ML-r2SCAN gives LiZnAlF6 (P-31c, trigonal) a formation energy from the elements of -3.31 eV/atom.
ML-r2SCAN predicts that Fe3ClSe4 (P-421c, tetragonal) (T = 300 K) has a lattice thermal conductivity κl in the absence of isotopic disorder of 2.63 W/m·K.